# ML estimates for possibly hypothetical materials

With ML-r2SCAN with HSE06's shift, we obtain for amorphous Ga<sub>55</sub>Ge<sub>19</sub>Te<sub>16</sub>S<sub>10</sub> (remark: a learned potential made the glass; this method failed a lab check) an estimated band gap energy by the Tauc method of 0.70 eV. Calculations on amorphous 63HfO<sub>2</sub>·19.2La<sub>2</sub>O<sub>3</sub>·17.8Al<sub>2</sub>O<sub>3</sub> with ML-r2SCAN with HSE06's shift (remark: a learned potential made the glass; this method failed a lab check) yield an estimated band gap energy by the Tauc method of 5.64 eV. Calculations on amorphous 52Ta<sub>2</sub>O<sub>5</sub>·48Lu<sub>2</sub>O<sub>3</sub> with ML-r2SCAN with HSE06's shift (remark: a learned potential made the glass; this method failed a lab check) yield an estimated band gap energy by the Tauc method of 4.90 eV. With ML-r2SCAN with HSE06's shift, we obtain for amorphous Ge<sub>35</sub>As<sub>37</sub>Te<sub>12</sub>Se<sub>16</sub> (remark: a learned potential made the glass; this method failed a lab check) an estimated band gap energy by the Tauc method of 0.61 eV. With ML-r2SCAN with HSE06's shift, we obtain for amorphous Ge<sub>29</sub>Sb<sub>5</sub>Te<sub>58</sub>Se<sub>8</sub> (remark: a learned potential made the glass; this method failed a lab check) an estimated band gap energy by the Tauc method of 0.58 eV. With ML-r2SCAN with HSE06's shift, we obtain for amorphous 46SiO<sub>2</sub>·33HfO<sub>2</sub>·21ZrO<sub>2</sub> (remark: a learned potential made the glass; this method failed a lab check) an estimated band gap energy by the Tauc method of 5.68 eV. With ML-r2SCAN with HSE06's shift, we obtain for amorphous 75.6TiO<sub>2</sub>·16.3Ta<sub>2</sub>O<sub>5</sub>·8.1ZrO<sub>2</sub> (remark: a learned potential made the glass; this method failed a lab check) an estimated band gap energy by the Tauc method of 4.14 eV. Calculations on amorphous Ge<sub>5</sub>Sb<sub>26</sub>Se<sub>69</sub> with ML-r2SCAN with HSE06's shift (remark: a learned potential made the glass; this method failed a lab check) yield an estimated band gap energy by the Tauc method of 1.33 eV. With ML-r2SCAN with HSE06's shift, we obtain for amorphous Nb52Ta48 oxide (remark: a learned potential made the glass; this method failed a lab check) an estimated band gap energy by the Tauc method of 4.27 eV. Calculations on amorphous 65Ta<sub>2</sub>O<sub>5</sub>·22Nb<sub>2</sub>O<sub>5</sub>·8Al<sub>2</sub>O<sub>3</sub>·5La<sub>2</sub>O<sub>3</sub> with ML-r2SCAN with HSE06's shift (remark: a learned potential made the glass; this method failed a lab check) yield an estimated band gap energy by the Tauc method of 4.48 eV. Calculations on amorphous 79.5HfO<sub>2</sub>·20.5Sc<sub>2</sub>O<sub>3</sub> with ML-r2SCAN with HSE06's shift (remark: a learned potential made the glass; this method failed a lab check) yield an estimated band gap energy by the Tauc method of 5.45 eV. Calculations on amorphous 51.5Sc<sub>2</sub>O<sub>3</sub>·48.5ZnO with ML-r2SCAN with HSE06's shift (remark: a learned potential made the glass; this method failed a lab check) yield an estimated band gap energy by the Tauc method of 4.76 eV. With ML-r2SCAN with HSE06's shift, we obtain for amorphous 85TiO<sub>2</sub>·15SiO<sub>2</sub> (remark: a learned potential made the glass; this method failed a lab check) an estimated band gap energy by the Tauc method of 4.10 eV. With ML-r2SCAN with HSE06's shift, we obtain for amorphous Al<sub>0.38</sub>La<sub>0.31</sub>Hf<sub>0.31</sub>O<sub>1.204</sub>N<sub>0.301</sub> (remark: a learned potential made the glass; this method failed a lab check) an estimated band gap energy by the Tauc method of 4.14 eV. With ML-r2SCAN with HSE06's shift, we obtain for amorphous Ga<sub>7</sub>Sb<sub>10</sub>Te<sub>74</sub>Se<sub>9</sub> (remark: a learned potential made the glass; this method failed a lab check) an estimated band gap energy by the Tauc method of 0.58 eV. Calculations on amorphous P<sub>19</sub>Se<sub>21</sub>S<sub>60</sub> with ML-r2SCAN with HSE06's shift (remark: a learned potential made the glass; this method failed a lab check) yield an estimated band gap energy by the Tauc method of 2.19 eV. Calculations on amorphous Na<sub>16</sub>Hf<sub>11</sub>Sb<sub>7</sub>Se<sub>66</sub> with ML-r2SCAN with HSE06's shift (remark: a learned potential made the glass; this method failed a lab check) yield an estimated band gap energy by the Tauc method of 1.60 eV. Calculations on amorphous 76.1ZrO<sub>2</sub>·8.5Bi<sub>2</sub>O<sub>3</sub>·10.2TeO<sub>2</sub>·5.1Al<sub>2</sub>O<sub>3</sub> with ML-r2SCAN with HSE06's shift (remark: a learned potential made the glass; this method failed a lab check) yield an estimated band gap energy by the Tauc method of 4.17 eV. With ML-r2SCAN with HSE06's shift, we obtain for amorphous Co67Al33 oxide (remark: a learned potential made the glass; this method failed a lab check) an estimated band gap energy by the Tauc method of 3.88 eV. Calculations on amorphous Si<sub>0.55</sub>Y<sub>0.45</sub>O<sub>1.101</sub>N<sub>0.45</sub> with ML-r2SCAN with HSE06's shift (remark: a learned potential made the glass; this method failed a lab check) yield an estimated band gap energy by the Tauc method of 4.74 eV. With ML-r2SCAN with HSE06's shift, we obtain for amorphous Hf73Al27 oxynitride with 44% N (remark: a learned potential made the glass; this method failed a lab check) an estimated band gap energy by the Tauc method of 3.52 eV. Calculations on amorphous Hf60Al28Co12 oxide with ML-r2SCAN with HSE06's shift (remark: a learned potential made the glass; this method failed a lab check) yield an estimated band gap energy by the Tauc method of 4.64 eV. Calculations on amorphous Ge<sub>44</sub>Sb<sub>10</sub>Se<sub>14</sub>S<sub>32</sub> with ML-r2SCAN with HSE06's shift (remark: a learned potential made the glass; this method failed a lab check) yield an estimated band gap energy by the Tauc method of 0.74 eV. Calculations on amorphous Ge<sub>53</sub>Se<sub>47</sub> with ML-r2SCAN with HSE06's shift (remark: a learned potential made the glass; this method failed a lab check) yield an estimated band gap energy by the Tauc method of 0.72 eV. Calculations on amorphous 50TiO<sub>2</sub>·34SiO<sub>2</sub>·16GeO<sub>2</sub> with ML-r2SCAN with HSE06's shift (remark: a learned potential made the glass; this method failed a lab check) yield an estimated band gap energy by the Tauc method of 4.48 eV. Calculations on amorphous As<sub>5</sub>Se<sub>65</sub>S<sub>30</sub> with ML-r2SCAN with HSE06's shift (remark: a learned potential made the glass; this method failed a lab check) yield an estimated band gap energy by the Tauc method of 1.68 eV. With ML-r2SCAN with HSE06's shift, we obtain for amorphous Si<sub>53</sub>As<sub>14</sub>Te<sub>33</sub> (remark: a learned potential made the glass; this method failed a lab check) an estimated band gap energy by the Tauc method of 1.04 eV. Calculations on amorphous Si<sub>0.89</sub>Y<sub>0.08</sub>Al<sub>0.03</sub>O<sub>1.439</sub>N<sub>0.337</sub> with ML-r2SCAN with HSE06's shift (remark: a learned potential made the glass; this method failed a lab check) yield an estimated band gap energy by the Tauc method of 5.56 eV. Calculations on amorphous Sn<sub>15</sub>Ge<sub>6</sub>P<sub>79</sub> with ML-r2SCAN with HSE06's shift (remark: a learned potential made the glass; this method failed a lab check) yield an estimated band gap energy by the Tauc method of 0.84 eV. With ML-r2SCAN with HSE06's shift, we obtain for amorphous Ge<sub>13</sub>Te<sub>37</sub>Se<sub>44</sub>S<sub>6</sub> (remark: a learned potential made the glass; this method failed a lab check) an estimated band gap energy by the Tauc method of 0.97 eV. With ML-r2SCAN with HSE06's shift, we obtain for amorphous Se47La29Hf24 oxide (remark: a learned potential made the glass; this method failed a lab check) an estimated band gap energy by the Tauc method of 4.75 eV. Calculations on amorphous 41Al<sub>2</sub>O<sub>3</sub>·23Y<sub>2</sub>O<sub>3</sub>·36.1SiO<sub>2</sub> with ML-r2SCAN with HSE06's shift (remark: a learned potential made the glass; this method failed a lab check) yield an estimated band gap energy by the Tauc method of 6.11 eV.